Estimated by a model fitted to DFT

When Pm-3m BaMoO3(111) on Pm-3m TmIn3(111) is calculated with ML-predicted r²SCAN+rVV10, the work of separation is 2.32 J/m².

When F-43m SiGe(110) on C2/c Ta2O5(110) is calculated with ML-predicted r²SCAN+rVV10, the work of separation is 0.87 J/m².

We ran ML-predicted r²SCAN+rVV10 on the Rh(111)–β-silicon nitride-type Si3N4(10−10) interface (remark: this method failed its lab check) and found that its work of separation is 2.75 J/m².

We ran ML-predicted r²SCAN+rVV10 on P63/mmc C(0001) on I4/mmm BaO2(110) (remark: this method failed a lab check: work of separation) and found that its work of separation is 0.44 J/m².